These calculated values have been blurred a little, so none is exact

When Al on Hf's site next to Mg on Hf's site in monoclinic HfO2 (P21/c) is calculated with approximate HSE06, the E_bind for Fermi level in the middle of the gap (positive = bound) is -0.62 eV. When a defect pair of a carbon-on-oxygen substitution and a strontium-on-hafnium substitution in Hf1 O4 Zr1 (Pc, monoclinic) (an ordered alloy) is calculated with approximate HSE06, the double acceptor level (-/2-) below E_c is 2.02 eV.